Estimated by a model fitted to DFT

[surrogate r2SCAN+rVV10] cubic Ir₃Ge₇(110) with a rhombohedral LiPb(011̄2) overlayer: work per unit area to separate the interface into two free surfaces = 1.59 J/m²
[surrogate r2SCAN+rVV10] cubic NiSi₂(110) with a hexagonal Tc(0001) overlayer: work per unit area to separate the interface into two free surfaces = 4.08 J/m²
[surrogate r2SCAN+rVV10] Pnnm Zr2Se(100) on Fm-3m Co2FeGa(111): work per unit area to separate the interface into two free surfaces = 3.04 J/m²
[surrogate r2SCAN+rVV10] P21/m Nb2Se3(10-1) on P-62m Pd2Ge(10-10): work per unit area to separate the interface into two free surfaces = 1.15 J/m²
[surrogate r2SCAN+rVV10] cubic InP(111)B with a trigonal SrMg₂Bi₂(0001) overlayer: work per unit area to separate the interface into two free surfaces = 1.24 J/m²
[surrogate r2SCAN+rVV10] hexagonal Os(0001) with a hexagonal LaGa₂(101̄2) overlayer: work per unit area to separate the interface into two free surfaces = 3.25 J/m²
[surrogate r2SCAN+rVV10] tetragonal AgTcO₄(101) with a hexagonal TiB₂(0001) overlayer (remark: this method failed a lab check: work of separation): work per unit area to separate the interface into two free surfaces = 5.13 J/m²
[surrogate r2SCAN+rVV10] Cmcm LaRh(010) on I4/mmm TiGa3(112): work per unit area to separate the interface into two free surfaces = 1.97 J/m²
[surrogate r2SCAN+rVV10] orthorhombic Sb₂Se₃(101) with a cubic CoGa(110) overlayer (remark: this method failed a lab check: work of separation): work per unit area to separate the interface into two free surfaces = 0.64 J/m²
[surrogate r2SCAN+rVV10] P63/mmc Ru(10-10) on Pnma CaZrO3(010) (remark: this method failed a lab check: work of separation): work per unit area to separate the interface into two free surfaces = 1.91 J/m²
[surrogate r2SCAN+rVV10] cubic BaF₂(111) with a cubic HfW₂(100) overlayer (remark: this method failed a lab check: work of separation): work per unit area to separate the interface into two free surfaces = 1.16 J/m²
[surrogate r2SCAN+rVV10] cubic GaSb(110) with an orthorhombic V₂MoO₈(010) overlayer: work per unit area to separate the interface into two free surfaces = 0.7 J/m²
[surrogate r2SCAN+rVV10] Sb(0001) deposited on LiF(001) (remark: this method failed a lab check: a work of adhesion's change between two substrates): reversible work per unit area to separate the interface into two free surfaces = 0.24 J/m²
[surrogate r2SCAN+rVV10] orthorhombic Ca₃VN₃(010) with an orthorhombic Pd₂B(101) overlayer (remark: this method failed a lab check: work of separation): work per unit area to separate the interface into two free surfaces = 1.79 J/m²
[surrogate r2SCAN+rVV10] cubic GaN(110) with a hexagonal Hf(0001) overlayer (remark: this method failed a lab check: work of separation): work per unit area to separate the interface into two free surfaces = 3.61 J/m²
[surrogate r2SCAN+rVV10] Al(111) deposited on YSi(111) (remark: this method has passed no lab check, and failed one on pairs that react): reversible work per unit area to separate the interface into two free surfaces = 1.74 J/m²
[surrogate r2SCAN+rVV10] hexagonal GaN(112̄0) with a monoclinic LaNbO₄(010) overlayer: work per unit area to separate the interface into two free surfaces = 2 J/m²
[surrogate r2SCAN+rVV10] La(001) deposited on Ta₃N₅(110) (remark: this method failed its lab check): reversible work per unit area to separate the interface into two free surfaces = 2.14 J/m²
[surrogate r2SCAN+rVV10] P4/mmm TiAl(001) on P-3m1 SrZn2P2(0001) (remark: this method failed a lab check: work of separation): work per unit area to separate the interface into two free surfaces = 2.77 J/m²
[surrogate r2SCAN+rVV10] Pb(001) deposited on IrSi(011) (remark: this method has passed no lab check, and failed one on pairs that react): reversible work per unit area to separate the interface into two free surfaces = 1.5 J/m²
[surrogate r2SCAN+rVV10] trigonal CaSb₂O₆(112̄0) with a cubic Cu(111) overlayer (remark: this method failed a lab check: work of separation): work per unit area to separate the interface into two free surfaces = 1.85 J/m²
[surrogate r2SCAN+rVV10] C2/c Cu6Sn5(001) on P4/nmm ZrSiS(001): work per unit area to separate the interface into two free surfaces = 0.81 J/m²
[surrogate r2SCAN+rVV10] Im-3m K(110) on Pnnm Pd2B(101): work per unit area to separate the interface into two free surfaces = 1.42 J/m²
[surrogate r2SCAN+rVV10] cubic RbH(110) with an orthorhombic CaZrO₃(010) overlayer: work per unit area to separate the interface into two free surfaces = 1.31 J/m²